| Crystal | Symmetry | Method | Absorption cross section per particle volume (C_abs/V) for a small sphere immersed in water, 400 to 700 nm [μm²/μm³] |
|---|---|---|---|
| ScRhFe intermetallic | P-62m | ML-r²SCAN | 12.8 |